Machine-learning estimates, not calculations

Q: What does ML-estimated r2SCAN+rVV10 give for ErMg(100) [Pm-3m] grown on Pd2Ge(11-21) [P-62m]?
A: The work of separation is 3.25 J/m².

Task: estimate the ML-estimated r2SCAN+rVV10 result for an Ir(111) coating on TaN(110) (rock salt type) (remark: this method has passed no lab check, and failed one on pairs that react).
Answer: work of separation 4.54 J/m²

Task: estimate the ML-estimated r2SCAN+rVV10 result for ThNi2(0001) [P6/mmm] grown on GeTe(100) [Fm-3m] (remark: this method failed a lab check: work of separation).
Answer: work of separation 2.79 J/m²

Q: What does ML-estimated r2SCAN+rVV10 give for DyH2(111) [Fm-3m] grown on NbPd3(101) [I4/mmm]?
A: The work of separation is 2.8 J/m².